Estimated by a model fitted to DFT

Ge, hafnium interstitial migration, neutral charge state; ML-estimated hybrid DFT (HSE06); migration barrier: 1.81 eV
InP, complex formed by a phosphorus-on-indium antisite defect and an interstitial lithium atom; ML-predicted hybrid DFT (HSE06); binding energy (positive if they attract) (P_In(+2) + Li_i(+1) → P_In–Li_i(+3)): -0.64 eV
SiC (F-43m), Re migration by the vacancy mechanism, 3C, on Si's site, paired with a vacancy of Si, charge 0; surrogate DFT (r2SCAN); migration barrier: 4.51 eV
monoclinic HfO2, complex formed by aluminum at the hafnium position and an interstitial sodium atom; surrogate hybrid DFT (HSE06); binding energy (positive if they attract) (Al_Hf(-1) + Na_i(+1) → Al_Hf–Na_i(0)): 1.06 eV
α-quartz O2Si (No. 154), complex formed by magnesium at the silicon position and a silicon vacancy defect; ML-estimated hybrid DFT (HSE06) (remark: shallow levels aren't counted); transition level above valence band (-2/-4): 5.88 eV
β-N4Si3, chromium interstitial migration, 3+ charge state; estimated DFT (r2SCAN); migration barrier: 0.61 eV
MgO, complex formed by sulfur at the oxygen position and an oxygen vacancy defect; ML-estimated hybrid DFT (HSE06); binding energy (positive if they attract) (S_O(0) + v_O(+1) → S_O–v_O(+1)): 0.32 eV
hexagonal La2O3, bromine interstitial migration, 1- charge state; ML-estimated hybrid DFT (HSE06); migration barrier: 0.84 eV